The ML-estimated elastic constant c11 of Ag1.86Na0.1O [#96] lies near 137 GPa.
The ML-estimated elastic constant c11 of InLi3Ge3O6 lies near 99 GPa.